Surrogate-model predictions

A complex of Ag substituting for Zn and Al on the Zn site in zinc-blende ZnSe was studied in ML-HSE06, where its fixed-charge binding energy for Ag_Zn(-1) + Al_Zn(+1) → Ag_Zn–Al_Zn(0) equals 0.46 eV. Sn on the Ga sublattice next to Ca occupying one Ga site in β-Ga2O3 was studied in estimated HSE06, where its binding energy for all-neutral constituents equals 3.84 eV. A single Hf vacancy adjacent to Na substituting for Hf in monoclinic HfO2 (P21/c) was studied in ML-HSE06, where its neutral binding energy equals 1.56 eV. A complex of In in place of one La atom and a Cl interstitial in hexagonal La2O3 (P-3m1) was studied in ML-estimated HSE06, where its energy gain upon In_La(0) + Cl_i(0) → In_La–Cl_i(0) equals 0.59 eV. Within ML-HSE06, K on Be's site next to Zn on Be's site in α-BeO is found to have a complex binding energy, K_Be(0) + Zn_Be(0) → K_Be–Zn_Be(0) of 0.5 eV. A nearest-neighbor pair of Se substituting for Si and a Ga_Si substitution in Si-I was studied in surrogate HSE06, where its pair binding energy at total charge +1 equals 1.41 eV. S on O's site next to interstitial K in wurtzite ZnO was studied in ML-estimated HSE06, where its binding energy for E_F pinned at the conduction band's bottom equals 0.09 eV. The nearest-neighbour pair of C substituting for O and the Ga-on-Mg substitution in rock-salt MgO was studied in ML-HSE06, where its binding energy for E_F pinned at the conduction band's bottom equals 0.58 eV. Within ML-HSE06, the Ta-on-In substitution with an interstitial Ni atom as its nearest neighbour in bixbyite In2O3 (Ia-3) is found to have a binding energy of the pair in charge state +2 of 0.08 eV. Within ML-predicted HSE06, a Li_i interstitial beside interstitial hydrogen in cubic BAs is found to have a binding energy (positive if they attract) (H_i(+1) + Li_i(+1) → H_i–Li_i(+2)) of -0.19 eV. The K_i-K_i pair in α-quartz SiO2 was studied in estimated HSE06, where its binding energy (positive if they attract) (K_i(-1) + K_i(+1) → K_i–K_i(0)) equals 2.11 eV. Substitutional Cd on the Zr site with Sr substituting for Zr as its nearest neighbour in monoclinic ZrO2 was studied in ML-predicted HSE06, where its binding energy (positive if they attract) (Cd_Zr(-1) + Sr_Zr(0) → Cd_Zr–Sr_Zr(-1)) equals 1.13 eV. The As_Ge-Co_i pair in germanium was studied in ML-estimated HSE06, where its binding energy when E_F lies at the valence band's top equals -0.38 eV. Within ML-HSE06, the Ti_Zn-Ga_i pair in InGaZnO4 (P2/m) (an ordered alloy) is found to have a neutral-state association energy of -0.1 eV. Within ML-HSE06, the Mn interstitial next to a single S atom replacing P in zinc-blende GaP is found to have a binding energy in the neutral charge state of 0.61 eV. A single F atom replacing S paired with a single Si atom replacing S at nearest-neighbour distance in 2H-MoS2 (P63/mmc) was studied in ML-estimated HSE06, where its charge-conserving binding energy for F_S(0) + Si_S(0) → F_S–Si_S(0) equals 0.56 eV. Within ML-HSE06, a complex of B on the Al site and Te in place of one O atom in theta-Al2O3 is found to have a binding energy associated with B_Al(0) + Te_O(+2) → B_Al–Te_O(+2) of 1.69 eV. Mo on Y's site next to Y on O's site in bixbyite Y2O3 was studied in ML-estimated HSE06, where its energy released by the reaction Mo_Y(-1) + Y_O(-1) → Mo_Y–Y_O(-2) equals 2.42 eV. A nearest-neighbor pair of P in place of one O atom and Ca on the Zr site in HfZrO4 (Pc) (an ordered alloy) was studied in estimated HSE06, where its pair binding energy for a Fermi level at mid-gap equals 0.55 eV. Substitutional carbon on the tungsten sublattice next to lithium substituting for tungsten in 2H-WSe2 was studied in estimated HSE06, where its pair binding energy for a Fermi level at mid-gap equals 1.05 eV. The Fe_Al-Zn_Al complex in wurtzite AlN (P63mc) was studied in estimated HSE06, where its fixed-charge binding energy for Fe_Al(+1) + Zn_Al(0) → Fe_Al–Zn_Al(+1) equals 0.16 eV. C substituting for Ce with Ca substituting for Ce as its nearest neighbour in ceria (CeO2) (Fm-3m) was studied in surrogate HSE06, where its binding energy (positive if they attract) (C_Ce(0) + Ca_Ce(0) → C_Ce–Ca_Ce(0)) equals 1.23 eV. Within ML-estimated HSE06, the Mn-on-Al substitution as a nearest neighbour of the Mo_Al substitutional defect in rhombohedral LaAlO3 is found to have a binding energy (attraction positive) for Mn_Al(-2) + Mo_Al(-1) → Mn_Al–Mo_Al(-3) of 0.07 eV. Within ML-estimated HSE06, a nearest-neighbor pair of a vacant C site and Ge at a C site in cubic diamond (C) is found to have an energy lowering upon pairing, Ge_C(0) + v_C(0) → Ge_C–v_C(0) of 6.32 eV.